# Predictions of a model fitted to DFT for real and hypothetical materials (not first-principles results)

With ML-r2SCAN, we obtain for amorphous SiO$_2$/HfO$_2$ with a mixed-oxide dipole layer (75% Lu, 25% Sr) (remark: a learned potential made the glass; this method failed a lab check; the HfO2 is largely crystalline) a ΔV$_T$ of -0.497 V.

With ML-r²SCAN+rVV10, we obtain for amorphous Zn$_{0.75}$Ga$_{0.17}$Zr$_{0.08}$O$_{1.17}$ (remark: a learned potential made the glass) a mass density ρ$_m$ of 5.45 g/cm3.

Calculations on In$_2$Ir$_2$Ta$_7$Zr$_2$(013) (Immm, #71) with ML-r2SCAN yield a specific surface energy of 2.22 J/m².

Calculations on amorphous Sb32Ga9P59 with ML-r²SCAN+rVV10 (remark: a learned potential made the glass) yield a mass density ρ$_m$ of 4.28 g/cm3.

With ML-r2SCAN, we obtain for amorphous Si$_{0.75}$La$_{0.19}$Y$_{0.06}$O$_{1.88}$ (remark: a learned potential made the glass) a predicted band gap including tail states of 4.55 eV.

With ML-r2SCAN, we obtain for LaSi on 4H-SiC(000-1) an interfacial energy of 1.77 J/m².

With ML-HSE06, we obtain for O$_8$PaRhSr$_4$(010) (Cmmm, #65) (from the bulk band edges) an ionisation energy of 3.79 eV.

Calculations on Ca$_2$CuPd$_2$(001) (Immm, #71) with ML-r2SCAN yield a workfunction of 2.23 eV.

Calculations on a neutral iron monovacancy (VFe) in FeGe$_4$Ni$_3$ (Pm, #6) (Fe-rich regime) with ML-r2SCAN yield a formation energy of 0.79 eV.

Calculations on bilayer MgSeO3(H2O) with ML-r²SCAN+rVV10 (remark: this method failed a lab check) yield an ideal work of separation of 0.292 J/m².

With ML-r²SCAN+rVV10 with HSE06 band edges, we obtain for As$_2$Te$_3$(100) deposited on InF$_3$(01$\bar{1}$2) a valence band offset (As$_2$Te$_3$ relative to InF$_3$) of 5.56 eV.

Calculations on O$_9$ScV$_3$ (C222$_1$, #20) with ML-r2SCAN (remark: without LO-TO splitting) yield an ω$_{max}$(Γ) of 1043 cm-1.